Estimated by a model fitted to DFT

| compound | theory | work of separation [J/m²] |
|---|---|---|
| TaN(10$\bar{1}$1) (P$\bar{6}$2m)/FeNi(100) | estimated r2SCAN+rVV10 | 3.34 |